{"formula": "orthorhombic Rb₂PtS₂(001)/hexagonal Si₃N₄(0001) stack", "xc": "ML-r2SCAN+rVV10 with HSE06 band edges", "band offset VBM(film) − VBM(substrate) [eV]": 0.41}
{"formula": "LaOs2 on InP(001)", "xc": "ML-r2SCAN meta-GGA", "interface energy [J/m^2]": -1.37}
{"formula": "Y₃ScO₆", "sg": "Cmc2₁", "case": "F substitutional on O (FO)", "xc": "ML-HSE06 hybrid DFT", "remark": "further charges may be stable", "E(0/−1) - E_VBM [eV]": 5.20}
{"formula": "interface of LaSc₀.₇₅Ga₀.₂₅O₃ with NaSb₀.₅Ta₀.₅O₃, strained to AgNbO₃ (001)", "xc": "an ML model of a dielectric-dependent hybrid + spin-orbit coupling", "remark": "this method failed a lab check", "band offset CBM(second layer) − CBM(first layer) [eV]": -1.80}
{"formula": "Mo3Fe3SnP2", "sg": "P-62m", "xc": "ML-r2SCAN meta-GGA", "bulk modulus K [GPa]": 183}
{"formula": "LiSnPS", "sg": "P21", "xc": "ML-r2SCAN, without spin-orbit coupling, over all directions", "average electron effective mass [m₀]": 0.42}
{"formula": "Ba₂CrH₆", "sg": "Fm-3m", "xc": "ML-r2SCAN meta-GGA", "bulk modulus K [GPa]": 34.2}
{"formula": "NiAs2 on β-Ga2O3(-201)", "xc": "ML-r2SCAN meta-GGA", "interface energy [J/m^2]": 1.57}